Bi6Ni5Mg in Immm / ML-DFT (r2SCAN) / interband ε2 (5 eV): 8.1
Co6Cu10GeSbPt4 in P4/mmm / ML-DFT (r2SCAN) / interband ε2 (5 eV): 6.7